Estimated by a model fitted to DFT

estimated HSE06 run on zinc-blende GaAs (F-43m), nearest-neighbor pair of C on the As site and substitutional Br on the As sublattice finished: binding energy in the neutral charge state = 1.38 eV
estimated HSE06 run on cubic InP (F-43m), first-neighbour pair formed by one Se atom in place of a host P atom and a single Li atom replacing In finished: binding energy (positive if they attract) (Li_In(-1) + Se_P(+1) → Li_In–Se_P(0)) = 0.74 eV
estimated HSE06 run on ZnSe (F-43m), vacancy-mediated carbon diffusion, zinc-blende, on Se's site, paired with a vacancy of Se, charge -2 finished: migration barrier = 2.41 eV
ML-HSE06 run on bixbyite Y2O3, nearest-neighbor pair of a Ti_Y substitution and Te in place of one O atom (remark: shallow levels aren't counted) finished: E(0/-1) − E_VBM = 4.85 eV
ML-estimated HSE06 run on Hf0.5Zr0.5O2 in hafnia's polar orthorhombic form, with Hf and Zr in alternate (001) planes, one Ca atom in place of a host Zr atom and Y substituting for Zr on neighbouring sites finished: binding energy (positive if they attract) (Ca_Zr(0) + Y_Zr(0) → Ca_Zr–Y_Zr(0)) = 0.6 eV
surrogate HSE06 run on hexagonal BN, one Cl atom in place of a host N atom next to B substituting for N (remark: shallow levels aren't counted) finished: ε(+1/0) measured down from the conduction band edge = 2.54 eV
surrogate HSE06 run on 4H-SiC, Hf occupying one C site adjacent to B at a site normally held by Si (remark: shallow levels aren't counted) finished: energy of the 0/-1 transition above the valence band top = 2.21 eV
surrogate HSE06 run on β-Ga2O3, F_O substitutional defect with a single P atom replacing Ga as its nearest neighbour finished: neutral complex dissociation energy = 0.55 eV
ML-HSE06 run on monoclinic ZrO2 (P21/c), complex of an extra H atom between lattice sites and Lu substituting for Zr at nearest-neighbour separation (remark: shallow levels aren't counted) finished: energy of the +1/0 transition below the conduction band bottom = 4.88 eV
ML-HSE06 run on zinc-blende SiGe, interstitial nitrogen adjacent to vanadium at the silicon position, an ordered alloy finished: association energy for (vanadium(Si)–N(i))^{0} formed from vanadium(Si)^{0} + N(i)^{0} (positive = bound) = 0.94 eV
ML-estimated HSE06 run on zinc-blende AlAs, Mg in place of one Al atom paired with interstitial H finished: energy released by the reaction Mg_Al(-1) + H_i(+1) → Mg_Al–H_i(0) = 0.75 eV
ML-HSE06 run on silicon, B on Si's site next to Pd on Si's site finished: binding energy (positive if they attract) (between neutral defects) = 0.8 eV
surrogate HSE06 run on m-HfO2, C_Hf-In_Hf complex finished: binding energy of the complex formed via C_Hf(0) + In_Hf(-1) → C_Hf–In_Hf(-1) = 0.39 eV
ML-HSE06 run on α-quartz SiO2 (P3221), Li_i-Li_i pair finished: binding energy (positive if they attract) (Li_i(+1) + Li_i(+1) → Li_i–Li_i(+2)) = -1.17 eV
ML-estimated r2SCAN run on bixbyite In2O3, Sr_In bound to a nearest-neighbour In vacancy [-4] finished: migration barrier = 2.28 eV
ML-estimated HSE06 run on zircon-type HfSiO4, Ge on the Hf sublattice directly beside the V_Si defect finished: binding energy at E_F = the conduction band's bottom = -1.71 eV
ML-r2SCAN run on Al2O3, Se_O–V_O pair, q = 0, θ-phase finished: hopping barrier for long-range diffusion = 4.31 eV
surrogate r2SCAN run on ZnO (P63mc), vacancy-mediated Fe_Zn (V_Zn partner) in charge state -2, wurtzite finished: migration barrier = 1.06 eV
ML-estimated HSE06 run on cubic Sc2O3 (Ia-3), Al_Sc substitution next to a Cu interstitial (remark: shallow levels aren't counted) finished: +2/+1 transition level relative to the CBM (downward) = 3.26 eV
ML-HSE06 run on hexagonal La2O3, Na on La's site next to Se on O's site finished: pair binding energy (Na_La(-2) + Se_O(0) → Na_La–Se_O(-2)) = 0.59 eV
ML-predicted r2SCAN run on C54 TiSi2, O_int finished: rate-limiting migration barrier = 1.05 eV
ML-HSE06 run on InGaZnO4 (P2/m), As at a site normally held by In and the Mg_Zn substitutional defect on neighbouring sites, an ordered alloy (remark: shallow levels aren't counted) finished: (+2/0) level measured from the valence band maximum = 2.48 eV
estimated HSE06 run on β-Si3N4, substitutional S on the N site directly beside the Hf-on-Si substitution finished: binding energy for all-neutral constituents = 0.91 eV
ML-predicted HSE06 run on bulk 2H-MoS2, interstitial F next to interstitial N (remark: shallow levels aren't counted) finished: location of ε(0/-1) above the valence band edge = 1.16 eV
surrogate HSE06 run on wurtzite AlN, B on the Al sublattice paired with a single La atom replacing Al at nearest-neighbour distance (remark: shallow levels aren't counted) finished: +1/0 thermodynamic level (from VBM) = 0.93 eV
ML-estimated HSE06 run on rutile GeO2, S on O's site next to a vacancy of Ge (remark: shallow levels aren't counted) finished: -1/-2 ionization level above the VBM = 2.46 eV
ML-HSE06 run on rhombohedral LaAlO3 (R-3c), one Ag atom in place of a host La atom adjacent to substitutional Zr on the Al site finished: binding energy with pair and constituents neutral = 5.1 eV
ML-HSE06 run on germanium, Cl interstitial as a nearest neighbour of substitutional Lu on the Ge site finished: binding energy (positive if they attract) (Lu_Ge(-1) + Cl_i(+1) → Lu_Ge–Cl_i(0)) = 0.91 eV
surrogate HSE06 run on anatase TiO2, Ga on Ti's site next to Lu on Ti's site finished: binding energy (positive if they attract) (Fermi level at the host's own trapped hole's level) = 0.49 eV
ML-predicted HSE06 run on wurtzite GaN, complex of S substituting for N and a Sr atom occupying a Ga site finished: charge-conserving binding energy for S_N(+1) + Sr_Ga(-1) → S_N–Sr_Ga(0) = 0.39 eV
ML-HSE06 run on zircon-type ZrSiO4, Na_Si-V_O pair (remark: shallow levels aren't counted) finished: +2/+1 level, VBM-referenced = 0.76 eV
ML-estimated HSE06 run on diamond, Sn substituting for C directly beside the F interstitial (remark: shallow levels aren't counted) finished: location of ε(0/-1) above the valence band edge = 1 eV